ML-r²SCAN+rVV10 predicts that C$_{9}$H$_{6}$Br$_{2}$Cl$_{2}$N$_{4}$O$_{2}$ [P-1, #2] has a mean electron mass of 6 m_e.
ML-r2SCAN predicts that K$_{6}$SrGa$_{8}$As$_{6}$O$_{25}$ [P1, #1] has a mean electron mass of 1.4 m_e.
ML-r2SCAN gives LuGa2As3O12 [C2/c] a mean electron mass of 0.4 m_e.
ML-r²SCAN+U gives Br7CoF12 [P-1] a mean electron mass of 5 m_e.
ML-r²SCAN+rVV10 predicts that AlSeO$_{3}$ [Pnma, #62] has a mean electron mass of 1.5 m_e.
ML-r²SCAN+U predicts that BaSrMnB$_{2}$O$_{6}$ [R-3m, #166] has a mean electron mass of 0.5 m_e.
ML-r²SCAN+rVV10 predicts that KBeAlAs$_{2}$ [I-4m2, #119] has a mean electron mass of 0.4 m_e.
ML-r2SCAN predicts that LaMoO$_{4}$I [P2$_{1}$/c, #14] has a mean electron mass of 4 m_e.
ML-r2SCAN gives In(TeO$_{3}$)F [Pnna, #52] a mean electron mass of 1.1 m_e.
ML-r²SCAN+U predicts that Mg$_{2}$UZrO$_{6}$ [P-1, #2] has a mean electron mass of 7 m_e.
ML-r²SCAN, without spin-orbit coupling, over all directions predicts that erbium disilicate (Er$_{2}$Si$_{2}$O$_{7}$) [Fd-3m, #227] has a mean electron mass of 0.7 m_e.
ML-r²SCAN+rVV10 gives KTaH$_{2}$Br$_{8}$ [P-1, #2] a mean electron mass of 3 m_e.